Surrogate-model predictions

According to estimated r2SCAN+rVV10, cubic ScAl<sub>3</sub> (100) covered by hexagonal Ni<sub>3</sub>N (10-11) has a work of separation of 4.66 J/m^2. At the estimated r2SCAN+rVV10 level, half-Heusler YNiSb (110) covered by cubic Pd<sub>16</sub>S<sub>7</sub> (110) (remark: this method failed a lab check: work of separation) shows a work of separation of 2.82 J/m^2. According to estimated r2SCAN+rVV10, P-4m2 Ga2AsP(100) [zincblende (110)] on P21/m TiS3(001) has a work of separation of 0.25 J/m^2. According to estimated r2SCAN+rVV10, cubic Rb<sub>2</sub>Te (111) covered by marcasite-type NiSb<sub>2</sub> (010) (remark: this method failed a lab check: work of separation) has a work of separation of 0.4 J/m^2. At the estimated r2SCAN+rVV10 level, P6/mmm NbAu2(11-20) on Pnma Sb2Se3(101) (remark: this method failed a lab check: work of separation) shows a work of separation of 1.68 J/m^2. At the estimated r2SCAN+rVV10 level, hexagonal C (0001) covered by tetragonal SrGa<sub>4</sub> (103) shows a work of separation of 0.29 J/m^2. According to estimated r2SCAN+rVV10, tetragonal Sr<sub>4</sub>P<sub>2</sub>O (101) covered by L12 Ni<sub>3</sub>Si (110) (remark: this method failed a lab check: work of separation) has a work of separation of 2.18 J/m^2. At the estimated r2SCAN+rVV10 level, hexagonal GaN (10-10) covered by orthorhombic BeSiN<sub>2</sub> (010) shows a work of separation of 2.24 J/m^2. At the estimated r2SCAN+rVV10 level, cubic PbSe (111) covered by hexagonal YGa<sub>2</sub> (0001) (remark: this method failed a lab check: work of separation) shows a work of separation of 2.15 J/m^2. At the estimated r2SCAN+rVV10 level, Fm-3m CaSe(100) on R-3c TeO3(10-11) shows a work of separation of 1.55 J/m^2. At the estimated r2SCAN+rVV10 level, cubic CdF<sub>2</sub> (111) covered by cubic BaF<sub>2</sub> (111) shows a work of separation of 0.6 J/m^2. According to estimated r2SCAN+rVV10, tetragonal PdHg (101) covered by rhombohedral Y<sub>2</sub>C (0001) has a work of separation of 2.79 J/m^2. At the estimated r2SCAN+rVV10 level, TaN (10-10) (P-6m2) covered by cubic MgPd (111) shows a work of separation of 1.86 J/m^2. At the estimated r2SCAN+rVV10 level, P-6m2 TaN(10-10) on I4/mcm V5Si3(100) shows a work of separation of 3.8 J/m^2. According to estimated r2SCAN+rVV10, tetragonal ZrH<sub>2</sub> (112) covered by cubic YbHg (100) has a work of separation of 1.87 J/m^2. At the estimated r2SCAN+rVV10 level, rhombohedral NaErS<sub>2</sub> (10-14) covered by tetragonal BiOI (001) shows a work of separation of 0.34 J/m^2. According to estimated r2SCAN+rVV10, cubic NdSe (100) covered by cubic ThN (100) has a work of separation of 1.19 J/m^2. According to estimated r2SCAN+rVV10, F-43m GaSb(111)A on P63/mmc BN(0001) has a work of separation of 0.31 J/m^2. At the estimated r2SCAN+rVV10 level, tetragonal SnO<sub>2</sub> (110) covered by rhombohedral PtTe (0001) (remark: this method failed a lab check: work of separation) shows a work of separation of 0.49 J/m^2. According to estimated r2SCAN+rVV10, InSe (0001) (P6<sub>3</sub>/mmc) covered by delafossite PtCoO<sub>2</sub> (0001) (remark: this method failed a lab check: work of separation) has a work of separation of 1.74 J/m^2. At the estimated r2SCAN+rVV10 level, half-Heusler NdPdBi (110) covered by orthorhombic ScAlN<sub>2</sub> (110) [wurtzite (10-10)] shows a work of separation of 1.87 J/m^2. According to estimated r2SCAN+rVV10, cubic FeRh (100) covered by tetragonal Mo<sub>2</sub>B (211) has a work of separation of 4.69 J/m^2. At the estimated r2SCAN+rVV10 level, cubic PtAl (110) covered by cubic LaMg (110) shows a work of separation of 3.08 J/m^2. At the estimated r2SCAN+rVV10 level, chalcopyrite AgInTe<sub>2</sub> (001) covered by tetragonal Ba<sub>2</sub>PbO<sub>4</sub> (001) shows a work of separation of 0.52 J/m^2. According to estimated r2SCAN+rVV10, Pnma NiGe(101) on P63/m LaBr3(10-10) (remark: this method failed a lab check: work of separation) has a work of separation of 0.42 J/m^2. According to estimated r2SCAN+rVV10, hexagonal MoTe<sub>2</sub> (0001) covered by hexagonal Nb<sub>2</sub>GaC (0001) (remark: this method failed a lab check: work of separation) has a work of separation of 1.94 J/m^2. At the estimated r2SCAN+rVV10 level, the La (111)/TiAl-terminated Ti<sub>3</sub>AlC (001) interface (remark: this method has passed no lab check, and failed one on pairs that react) shows a work of separation of 2.18 J/m^2. At the estimated r2SCAN+rVV10 level, orthorhombic V<sub>3</sub>B<sub>4</sub> (110) covered by fcc Al (110) shows a work of separation of 3.15 J/m^2. At the estimated r2SCAN+rVV10 level, tetragonal LaCuOSe (100) covered by cubic InP (110) shows a work of separation of 0.63 J/m^2. At the estimated r2SCAN+rVV10 level, γ′-Cu<sub>3</sub>Al (100) covered by cubic Cu<sub>3</sub>Au (111) shows a work of separation of 3.31 J/m^2. At the estimated r2SCAN+rVV10 level, hexagonal WS<sub>2</sub> (0001) covered by tetragonal Hf<sub>3</sub>Si<sub>2</sub> (110) (remark: this method failed a lab check: work of separation) shows a work of separation of 1.58 J/m^2. At the estimated r2SCAN+rVV10 level, tetragonal AgYTe<sub>2</sub> (101) covered by cubic MgAu (110) (remark: this method failed a lab check: work of separation) shows a work of separation of 0.93 J/m^2.